Estimated by a model fitted to DFT

When Ba on Ga's site next to Be on Ga's site in zinc-blende GaAs (F-43m) is calculated with ML-HSE06 (remark: shallow levels aren't counted), the transition level ε(0/-1) measured from the VBM is 0.45 eV.